Properties predicted by machine learning for real and hypothetical materials.

- LaFeSi₄Pd₃Rh₅ (112̄0) surface (space group P3m1): ML-r²SCAN surface formation energy 1.74 J/m^2
- Al₀.₁₂₅Ga₀.₈₇₅N/In₀.₁₂₅Al₀.₅Ga₀.₃₇₅N heterostructure, pseudomorphic on GaN(0001): ML-HSE06 with spin–orbit coupling (remark: this method failed a lab check) valence band lineup (first layer measured from the second layer) 0.08 eV
- amorphous C54Si33H13 at 2.014 g/cm³: ML-r2SCAN+rVV10 (remark: a learned potential made the glass) Young's modulus (Y) 139 GPa
- lead-silicon-tellurium-selenium glass (16 at.% Pb, 9 at.% Si, 10 at.% Te and 65 at.% Se): ML-r2SCAN+D3 (remark: a learned potential made the glass) energy of formation -0.21 eV/atom